Estimated by a model fitted to DFT

| Formula | Functional | Work per unit area to separate the interface into two free surfaces [J m-2] |
|---|---|---|
| P6422 TaSi2(10-10) on P4/mmm MnAl(001) | ML-r²SCAN+rVV10 | 3.8 |